Q: What does ML-r2SCAN+rVV10 give for CuPd(110) on Zr-ended Zr2SnC(0001) (211 MAX structure) (remark: this method failed a lab check)?
A: The ideal work of separation (W_sep) is 4.56 J/m².

Task: estimate the ML-r2SCAN result for orthorhombic Gd3YMg2 (Pmc21).
Answer: formation energy per atom -0.02 eV per atom